Estimates, from a fitted model

# ML-estimated band-gap energy [electron volts]; ML-estimated Debye temperature [K]; ML-estimated atomic volume Ω [Å³ per atom]; ML-estimated Young's modulus [gigapascals]
LiSm3(ClO2)2, 5.20 325 16.32 99
Br2C2CdH4N4, 4.15 190 14.33 17.8
KNiBr3, 2.61 159 27.5 23.0
Tb2Cd0.6Zn0.4Se4, 1.87 209 26.8 61
ZnIn1.5Ga0.5Te4, 1.45 188 32.1 45.2
Ba3Er2(AsO4)4, 4.77 345 14.92 97
Sn0.99Ge0.01Hg2Se4, 0.95 155 27.6 40.1
Pb0.8Sn0.2Se0.8Si0.2, 0.77 141 28.6 32.8
monoclinic FeBi2S4H (#12), 0.86 206 20.8 50.0
CaI0.1Cl1.9, 7.18 237 29.1 28.9
ZnGa2As2H2O10, 4.53 430 11.07 110
Nd0.2La0.8MnAsO, 0.91 283 19.06 93
Al2TeSe2, 2.85 226 28.0 42.6
YTlO3, 2.63 354 14.56 142
NiP4 (P-1), 0.38 525 15.49 188
AlP0.98V0.02O4, 6.94 479 13.22 64
Cs2ReI6, 1.54 96.5 42.0 15.3
Cd1.58Ni0.42O, 1.08 251 15.23 90
B7H6Cl3Si, 5.52 258 14.32 14.0
Cd3Lu2(SBr4)2, 3.63 153 28.4 30.6
RbCu7Os6O22, 0.14 372 11.13 162
Rb3Sb4F15, 5.29 193 18.17 26.4
tetragonal NaY(Te2S5)2 (#133), 1.72 198 26.6 29.5
Ba2Sm0.25Sc0.75TaO6, 4.41 465 14.23 240
Bi2Te0.9S2.1, 0.36 183 28.1 49.7
Na0.95Li0.05SmS2, 3.39 294 23.5 69
Ta6VSb3O25, 3.47 418 13.40 179
Si0.35S0.2Sr0.8Se0.65, 2.14 260 28.1 65
Fe0.97Ga0.03Br2, 4.06 163 26.0 27.6
monoclinic K2BeGe3Te8 (#14), 1.09 148 33.2 23.4
Ta2W2O9, 1.17 445 11.57 263
B0.92C0.08, 1.60 1353 7.44 443